Surrogate-model predictions

When interstitial H atoms, q = -1 in ZnO (P63mc) (wurtzite) is calculated with estimated HSE06, the energy barrier for diffusion (excluding formation) is 1.02 eV.
When the +2 state of S(O) diffusing via V(O) in Sc2O3 (bixbyite) is calculated with ML-r2SCAN, the rate-limiting migration barrier is 1.94 eV.
We ran surrogate r2SCAN on vacancy-mediated Nb_Y (V_Y partner) [-1] in YOF (R-3m) (rhombohedral) and found that its hopping barrier for long-range diffusion is 3.47 eV.
We ran ML-estimated HSE06 on Te migration by the vacancy mechanism in Si3N4 (P63/m) (β-phase, on N's site, paired with a vacancy of N, charge +2) and found that its hopping barrier for long-range diffusion is 5.05 eV.
We ran ML-predicted r2SCAN on I interstitial, q = +1 in BAs (zinc-blende) and found that its kinetic barrier to long-range diffusion is 1.87 eV.
When the Al_Si–V_Si complex in NiSi (orthorhombic) is calculated with ML-predicted r2SCAN, the diffusion barrier is 1.62 eV.
When P atom at an interstitial site in the -1 charge state in 3C-SiC is calculated with ML-estimated r2SCAN, the energy barrier for diffusion (excluding formation) is 1.61 eV.
We ran ML-estimated r2SCAN on Au interstitial with charge +1 in ZnSe (zinc-blende) and found that its diffusion barrier is 0.45 eV.